According to ML-r2SCAN+rVV10 shifted to the HSE06 gap, TcPbO4Cl (C2/m) has a direct absorption edge (α = 1 μm⁻¹) of 3.29 eV.
At the ML-r2SCAN+rVV10 level, Tl2GeHfS4 (C2/c) (temperature: 300 K) shows a lattice thermal diffusivity of 0.49 mm²/s.
According to ML-DFT-r2SCAN, PtMnLi (P4/mmm) has a ρ × λ (best axis) of 14.0 ×10⁻¹⁶ Ω m².
At the ML-r2SCAN+rVV10 with HSE06 band edges level, monoclinic hafnium oxide (10-1) on top of neodymium(III) sulfide (101), coincidence cell 2 (remark: 4f levels left out) shows a conduction-band edge of the film above that of the substrate of 2.12 eV.